Rough figures, taken from calculations and perturbed at random

| Crystal | Symmetry | Case | Theory | Remark | Result |
|---|---|---|---|---|---|
| alpha-Al2O3 | - | single C atom replacing O and the H interstitial on neighbouring sites | approximate HSE06 | - | transition level above valence band (+3/+1) 2.44 eV |
| m-HfO2 | - | Sc_Hf substitutional defect with Al substituting for Hf as its nearest neighbour | approximate HSE06 | - | complex binding energy for total charge -2 -0.18 eV |
| 2H-MoS2 | P63/mmc | nearest-neighbour pair of the C_S substitutional defect and a vacant Mo site | approximate HSE06 | C_S–v_Mo(-2) can rearrange into a lower defect; C_S–v_Mo can rearrange into a lower defect | thermodynamic -1/-2 level above the valence band 1.45 eV |
| bixbyite In2O3 | Ia-3 | Mo on In's site next to interstitial O | approximate HSE06 | - | pair binding energy (Mo_In(+3) + O_i(0) → Mo_In–O_i(+3)) 0.69 eV |
| wurtzite AlN | P63mc | Ge_Al substitutional defect as a nearest neighbour of interstitial N | approximate HSE06 | - | +1/0 charge-state transition energy above the VBM 1.97 eV |
| zinc-blende BAs | - | diffusing H interstitials in charge state -1 | approximate r2SCAN | - | migration barrier (in all three dimensions) 1.32 eV |
| α-quartz SiO2 | - | Cu interstitial beside C on the O site | approximate HSE06 | - | binding energy (positive if they attract) (C_O(-2) + Cu_i(+1) → C_O–Cu_i(-1)) 2.76 eV |
| wurtzite GaN | - | In occupying one Ga site and one Sn atom in place of a host Ga atom side by side | approximate HSE06 | - | binding energy associated with In_Ga(0) + Sn_Ga(+1) → In_Ga–Sn_Ga(+1) 0.3 eV |
| β-Si3N4 | P63/m | O at an interstitial site and one Ge atom in place of a host Si atom side by side | approximate HSE06 | the host may rearrange around Ge_Si–O_i(-2); the host may rearrange around O_i(-2) | binding energy when E_F lies at the conduction band's bottom -1.96 eV |
| LiTaO3 | R3c | C_int in the +4 charge state, rhombohedral | approximate r2SCAN | In r2SCAN a form with the displaced host atom further from the guest, or the host further rearranged, lies up to 0.2 eV below the lowest compact form | migration barrier (in all three dimensions) 2 eV |
| HfZrO4 | Pc | La occupying one Zr site and one Y atom in place of a host Hf atom side by side, an ordered alloy | approximate HSE06 | the host may rearrange around La_Zr–Y_Hf(+1) | energy of the +1/0 transition above the valence band top 0.75 eV |
| InGaZnO4 | P2/m | interstitial F beside Al on the Zn site, an ordered alloy | approximate HSE06 | the host may rearrange around Al_Zn–F_i(+1) | thermodynamic +1/0 level above the valence band 0.33 eV |